Calculated results with some random noise added

approximate DFT-HSE06 run on monoclinic HfO2, defect pair of an Al-for-Hf substitution and a Ca-for-Hf substitution (Al_{Hf}–Ca_{Hf}) (remark: the host may rearrange around Al_Hf–Ca_Hf(0); the host may rearrange around Ca_Hf(0)) finished: binding energy (positive if they attract) (between neutral defects) = 1.2 eV